| Formula | Symmetry | Theory | Remark | Highest optical phonon frequency at Γ [cm-1] |
|---|---|---|---|---|
| Pb2ScSbO6 | Imm2 | ML-r2SCAN | without LO-TO splitting | 748 |
| K3ZnI5 | I4/mcm | ML-r2SCAN | without LO-TO splitting | 194 |
| Ba3V2O8 | Cmce | ML-r²SCAN+U | without LO-TO splitting | 904 |
| Mn₆GeO₈ | No. 200 | ML-r²SCAN+U | without LO-TO splitting | 619 |
| K2Li2AlCr2GaO8 | P21/c | ML-r²SCAN+U | without LO-TO splitting | 775 |
| Tb₃GeSe₂ | No. 71 | ML-r2SCAN | without LO-TO splitting | 199 |
| Ba4P6N12S | P-1 | ML-r2SCAN | without LO-TO splitting | 1224 |
| Mg₃Ni₅O₈ | No. 166 | ML-r²SCAN+U | without LO-TO splitting | 574 |
| Ba₂Sr₆ScTi₄In₃O₂₄ | No. 8 | ML-PBEsol+U | without LO-TO splitting | 819 |
| C₁₈H₁₄O | No. 2 | ML-r2SCAN | without LO-TO splitting | 3191 |
| CuIn4GeSe8 | C2/m | ML-r2SCAN | without LO-TO splitting | 213 |
| HfTcNiMoAuF₂ | No. 2 | ML-r²SCAN+rVV10 | without LO-TO splitting | 421 |